Task: estimate the ML-DFT-r2SCAN result for Ba3Na3In5IrPtO17 [Cm, No. 8].
Answer: formation energy per atom -1.8 eV per atom

Task: estimate the ML-r2SCAN+rVV10 result for amorphous 71.9TiO2-24CaO-4.2Ta2O5 (mol%) (remark: a learned potential made the glass).
Answer: Young's modulus of elasticity 106 GPa

Task: estimate the ML-DFT-r2SCAN result for Ta2B on 3C-SiC(110).
Answer: interfacial energy γ 2.5 J/m2

Task: estimate the ML-DFT-r2SCAN result for the crystalline Ti3Ta–amorphous ZrO2 interface (remark: a learned potential made the glass).
Answer: unrelaxed Wad 4.7 J/m2

Q: What does ML-HSE06+D3 give for BiHBr2 [P63/mmc, No. 194]?
A: The formation energy per atom is -0.5 eV per atom.

Task: estimate the ML-DFT-r2SCAN result for the (111) surface of ordered Sn0.25Ge0.25Si0.5 [Cmcm, No. 63].
Answer: surface energy 1.0 J/m2

Task: estimate the ML-DFT-r2SCAN result for AcInS2 [R-3m, No. 166].
Answer: shear modulus of elasticity 18 GPa

Task: estimate the ML-DFT-r2SCAN result for a neutral Se vacancy in MgGeSe2 [P-3m1] (Se-rich).
Answer: defect formation enthalpy ΔHf 2.8 eV

Q: What does ML-r2SCAN+rVV10 with HSE06 band edges give for Immm LiC(011)/I-42d CuInS2(110)?
A: The valence band step from CuInS2 to LiC is -2.5 eV.

Q: What does ML-DFT (LDA) give for the (011) surface of PtNiSe [C2221, No. 20]?
A: The work function φ is 5.2 eV.

Q: What does ML-DFT-r2SCAN give for La3Cr2GeB4Rh13 [P2/m, No. 10]?
A: The plasma frequency is 2.3 eV.

Task: estimate the ML-DFT-r2SCAN result for the (011) surface of PtSi [Pnma].
Answer: r²SCAN ΔE_ads(S) -0.9 eV